Surrogate-model predictions

{"formula": "monoclinic HfO2", "case": "substitutional Re on the Hf site neighboring a vacant Hf site", "xc": "ML-predicted HSE06", "binding energy (positive if they attract) (Fermi level at the host's own trapped hole's level) [eV]": -0.78}